Properties predicted by machine learning for real and hypothetical materials

CuZn(110) on top of CuAl2-structured Mo$_2$B(101) by ML-r²SCAN+rVV10 (remark: this method failed a lab check) → work of separation 3.64 J/m²
In(101) on top of rock salt-structured LiCl(001) by ML-r²SCAN+rVV10 (remark: this method failed a lab check) → work of separation 0.25 J/m²
Tl(0001) on top of rhenium diboride-structured ReB$_2$(10$\bar{1}$0) by ML-r²SCAN+rVV10 (remark: this method failed a lab check) → work of separation 1.90 J/m²
Co(0001) on top of rutile-structured SnO$_2$(100) by ML-r²SCAN+rVV10 (remark: this method failed a lab check) → work of separation 1.94 J/m²
Cu(001) on SrF2(110) (fluorite structure) by ML-r²SCAN+rVV10 (remark: this method failed a lab check) → work of separation 0.49 J/m²
Ru(0001) on LaScO3(100) (orthorhombic perovskite structure) by ML-r²SCAN+rVV10 (remark: this method failed a lab check) → work of separation 1.68 J/m²
Al$_3$Sc(111) on top of B-terminated aluminium diboride-structured TaB$_2$(0001) by ML-r²SCAN+rVV10 (remark: this method failed a lab check) → work of separation 2.88 J/m²
TiN(001) on top of delafossite-structured PtCoO$_2$(11$\bar{2}$0) by ML-r²SCAN+rVV10 (remark: this method failed a lab check) → work of separation 2.42 J/m²
Ce(001) on top of CuAl2-structured Ta$_2$Si(101) by ML-r²SCAN+rVV10 (remark: this method failed a lab check) → work of separation 3.37 J/m²
Ag(001) on top of GeO$_2$(100) (rutile type) by ML-r²SCAN+rVV10 (remark: this method failed a lab check) → work of separation 0.67 J/m²
Fe(110) on top of tugarinovite-structured MoO$_2$(010) by ML-r²SCAN+rVV10 (remark: this method failed a lab check) → work of separation 2.73 J/m²
In(101) on top of FeB-structured ZrSi(210) by ML-r²SCAN+rVV10 (remark: this method failed a lab check) → work of separation 1.63 J/m²
Ce(001) on top of Mg-terminated cubic perovskite-structured KMgF$_3$(001) by ML-r²SCAN+rVV10 (remark: this method failed a lab check) → work of separation 0.66 J/m²
Zn(0001) on top of rock salt-structured HfN(110) by ML-r²SCAN+rVV10 (remark: this method failed a lab check) → work of separation 2.46 J/m²
Pt(001) on top of anti-CdI2-structured Nb$_2$C(01$\bar{1}$1) by ML-r²SCAN+rVV10 (remark: this method failed a lab check) → work of separation 4.92 J/m²
AgMg(110) on MgTiO3(10−14) (ilmenite structure) by ML-r²SCAN+rVV10 (remark: this method failed a lab check) → work of separation 1.05 J/m²
K(110) on top of rock salt-structured NaF(001) by ML-r²SCAN+rVV10 (remark: this method failed a lab check) → work of separation 0.19 J/m²
Na(110) on BaF2(110) (fluorite structure) by ML-r²SCAN+rVV10 (remark: this method failed a lab check) → work of separation 0.35 J/m²
Fe(110) on TiSi2(001) (C49 structure) by ML-r²SCAN+rVV10 (remark: this method failed a lab check) → work of separation 4.04 J/m²
AgMg(110) on top of antifluorite-structured Li$_2$O(111) by ML-r²SCAN+rVV10 (remark: this method failed a lab check) → work of separation 0.44 J/m²
Zn(0001) on top of CoO-terminated delafossite-structured PtCoO$_2$(01$\bar{1}$1) by ML-r²SCAN+rVV10 (remark: this method failed a lab check) → work of separation 1.90 J/m²
Ni(001) on top of TaN-terminated ε-Fe2N-structured Ta$_2$N(10$\bar{1}$1) by ML-r²SCAN+rVV10 (remark: this method failed a lab check) → work of separation 3.62 J/m²
Pb(111) on top of rock salt-structured LiCl(110) by ML-r²SCAN+rVV10 (remark: this method failed a lab check) → work of separation 0.27 J/m²
Ir(001) on top of α-MoB-structured MoB(112) by ML-r²SCAN+rVV10 (remark: this method failed a lab check) → work of separation 5.35 J/m²